Values estimated by a neural network:

Pb(001) on La2O3(0001) (A-type sesquioxide structure) by ML-r2SCAN+rVV10 with HSE06 band edges -> electron Schottky barrier 2.27 eV